amorphous SiO2/HfO2 with an oxide layer of 75% Al and 25% Li / ML-r²SCAN (remark: a learned potential made the glass; this method failed a lab check; the HfO2 is largely crystalline) / threshold voltage shift ΔVth -0.293 V
a-SiO₂/a-HfO₂ heterostructure with a ternary oxide interlayer of 75 cation% Al and 25 cation% Ra / ML-r²SCAN (remark: a learned potential made the glass; this method failed a lab check; the HfO2 is largely crystalline) / threshold voltage shift ΔVth -0.332 V
amorphous SiO2/HfO2 with an oxide layer of 75% Zr and 25% Sm / ML-r²SCAN (remark: a learned potential made the glass; this method failed a lab check; the HfO2 is largely crystalline) / threshold voltage shift ΔVth -0.192 V
a-SiO₂/a-HfO₂ heterostructure with a ternary oxide interlayer of 50 cation% Ga and 50 cation% La / ML-r²SCAN (remark: a learned potential made the glass; this method failed a lab check; the HfO2 is largely crystalline) / threshold voltage shift ΔVth -0.357 V